Estimated by a model fitted to DFT

Q: What does estimated r²SCAN+rVV10 give for an Y$_{2}$Si$_{2}$O$_{7}$(010)/KAuO$_{2}$(001) stack?
A: The interfacial work of separation is 0.97 J m⁻².

Task: estimate the estimated r²SCAN+rVV10 result for Sr(001) on ThO2(110) (fluorite structure) (remark: this method failed a lab check: a work of adhesion's change between two substrates).
Answer: interfacial work of separation 0.92 J m⁻²

Q: What does estimated r²SCAN+rVV10 give for Pm-3m PrMg(110) on P31c Si3N4(10-10) (remark: this method failed a lab check: work of separation)?
A: The interfacial work of separation is 3.08 J m⁻².

Q: What does estimated r²SCAN+rVV10 give for a ScPt(110)/FePd(001) stack?
A: The interfacial work of separation is 3.51 J m⁻².

Q: What does estimated r²SCAN+rVV10 give for a Th(100)/ZnTiO$_{3}$(10$\bar{1}$4) stack (remark: this method failed a lab check: work of separation)?
A: The interfacial work of separation is 2.25 J m⁻².

Q: What does estimated r²SCAN+rVV10 give for a MoN(11$\bar{2}$0)/CdP$_{2}$(100) stack (remark: this method failed a lab check: work of separation)?
A: The interfacial work of separation is 2.08 J m⁻².

Q: What does estimated r²SCAN+rVV10 give for a Ta$_{5}$B$_{6}$(010)/Cu(110) stack?
A: The interfacial work of separation is 4.38 J m⁻².

Task: estimate the estimated r²SCAN+rVV10 result for a FeSn(20$\bar{2}$1)/Pm(0001) stack.
Answer: interfacial work of separation 2.47 J m⁻²

Task: estimate the estimated r²SCAN+rVV10 result for a GaSb(111)A/LaSeF(0001) stack.
Answer: interfacial work of separation 0.84 J m⁻²

Q: What does estimated r²SCAN+rVV10 give for a Ni(111)/MnPd(110) stack?
A: The interfacial work of separation is 3.73 J m⁻².

Task: estimate the estimated r²SCAN+rVV10 result for Cmcm InVO4(010) on P42/mnm GeO2(100).
Answer: interfacial work of separation 0.77 J m⁻²

Task: estimate the estimated r²SCAN+rVV10 result for Fm-3m Ag(111) on Fm-3m Pt(100).
Answer: interfacial work of separation 3.21 J m⁻²

Task: estimate the estimated r²SCAN+rVV10 result for a fcc Co(111)/V(111) stack.
Answer: interfacial work of separation 4.74 J m⁻²

Q: What does estimated r²SCAN+rVV10 give for P4/mmm Ba2Nb5O9(001) on Im-3m Fe(100)?
A: The interfacial work of separation is 3.15 J m⁻².

Q: What does estimated r²SCAN+rVV10 give for a Cu$_{3}$Au(111)/NbPd$_{3}$(101) stack?
A: The interfacial work of separation is 3.55 J m⁻².

Q: What does estimated r²SCAN+rVV10 give for a NbC(100)/Ge(100) stack (remark: this method failed a lab check: work of separation)?
A: The interfacial work of separation is 1.32 J m⁻².